Hf2Ti5V15B6O40 in P21212; ML-r²SCAN+U; predicted electronic band gap 0.66 eV
GaAs/Si0.9375Sb0.0625, (110) orientation, at the in-plane lattice constant of Ge; ML-HSE06 with spin–orbit coupling (remark: this method failed a lab check); conduction band offset Ec(Si0.9375Sb0.0625) − Ec(GaAs) -0.33 eV
YCrIn2Te3S3 in R3; ML-r2SCAN meta-GGA; electronic dielectric constant 9.2
glassy AgGeTeSe (atomic ratio Ag:Ge:Te:Se = 17:19:58:6); ML-r²SCAN+rVV10 (remark: a learned potential made the glass); density (d) 6.13 g/cc
Y2ZrGa intermetallic in Fm-3m, (110) facet; ML-DFT (PBEsol); WF 3.42 eV
YCuO3 in Pnma, (121) surface; ML-r2SCAN meta-GGA; adsorption energy E_ads of H at the r2SCAN level -2.42 eV
glassy GeTeSe (atomic ratio Ge:Te:Se = 34:12:54); ML-r²SCAN+rVV10 (remark: a learned potential made the glass); per-atom formation energy -0.15 eV atom⁻¹
hexagonal SrAg5(11-21)/cuprite Cu2O(110), lattice match 2; ML-r²SCAN+rVV10 (remark: this method failed a lab check); interfacial work of separation 1.92 J/m²
TiN(001)/trigonal boria-structured B2O3(01−11) stack; ML-r²SCAN+rVV10 with HSE06 band edges; Ec − EF at the interface 1.88 eV
Ca2YAu2 intermetallic in P4/mbm; ML-r2SCAN meta-GGA; intrinsic resistivity at 300 K 59 μΩ cm
Ni2InNbO6 in Fm-3m; ML-r2SCAN meta-GGA; hole effective mass 2.49 m0
In0.6875Ga0.3125As/In0.125Al0.875As0.5Sb0.5 on In0.375Ga0.625As(001); ML-HSE06 with spin–orbit coupling (remark: this method failed a lab check); valence band offset Ev(In0.6875Ga0.3125As) − Ev(In0.125Al0.875As0.5Sb0.5) -0.05 eV
Pd2B/ZnS(001); ML-r2SCAN meta-GGA; interfacial energy γ 1.01 J/m²
amorphous In77Hf13Sn10 oxide; ML-r²SCAN+rVV10 (remark: a learned potential made the glass); modulus of elasticity 114 GPa
nickel palladium selenide (Ni3Pd5Se) in Amm2, neutral vacant Se site, Se-rich; ML-r²SCAN+rVV10; formation energy 1.98 eV
monolayer WSi2N4 on PdBi2; ML-r²SCAN+rVV10 with HSE06 band edges (remark: this method failed a lab check); Ec − EF at the interface 0.69 eV
W2O2Te in Amm2; ML-r2SCAN meta-GGA; formation energy from the elements -1.07 eV atom⁻¹
sodium protactinium tungsten oxide (Na9Pa3W2O18) in P-1; ML-r2SCAN meta-GGA; bulk elastic modulus 75 GPa
F-43m YPtSb(110) on I-42d MgSiAs2(001); ML-r²SCAN+rVV10 with HSE06 band edges; valence band offset Ev(YPtSb) − Ev(MgSiAs2) 0.99 eV
Sr5Co3O12F in P21; ML-r²SCAN+U; electron effective mass m* 17.8 m0
Zn3Fe3Co14 in C2/m, Co migration by the vacancy mechanism, path: the easiest; ML-r²SCAN+rVV10 on a learned potential's paths; migration barrier 1.09 eV
Hf4C3Sb in Pm-3m, (100) surface; ML-RPBE; DFT-RPBE adsorption energy E_ads of N -0.97 eV
La2Sb/AlN(000-1); ML-r2SCAN meta-GGA; interfacial energy γ 1.39 J/m²
titanium sulfide (Ti2S3) in R-3; ML-HSE06 hybrid DFT; predicted electronic band gap 0.04 eV
glassy AlAsTeSe (atomic ratio Al:As:Te:Se = 16:49:20:15); an ML model of a learned potential; mass per unit volume 4.59 g/cc
body-centered cubic Li(100)/L12 NbRh3(100); ML-r²SCAN+rVV10 (remark: this method failed a lab check); interfacial work of separation 2.83 J/m²
TaW3 intermetallic in Fm-3m, W diffusion via vacancies, path: the easiest; ML-r²SCAN on a learned potential's paths; migration barrier 2.73 eV
amorphous SiO2/HfO2 with an oxide layer of 50% Cs and 50% V; ML-r2SCAN meta-GGA (remark: a learned potential made the glass; this method failed a lab check; the HfO2 is largely crystalline); Vt shift -1.273 V
magnesium indium hydride (Mg3InH2) in P4mm; ML-r2SCAN meta-GGA; formation energy from the elements -0.15 eV atom⁻¹
La3BiO4Cl4 in Amm2; ML-HSE06 hybrid DFT; predicted electronic band gap 5.13 eV
PbY2Al9 intermetallic in R-3m; ML-r2SCAN meta-GGA; formation energy from the elements -0.25 eV atom⁻¹
tetragonal PdSe(001)/hexagonal MoTe2(0001), lattice match 2; ML-r²SCAN+rVV10 (remark: this method failed a lab check); interfacial work of separation 0.57 J/m²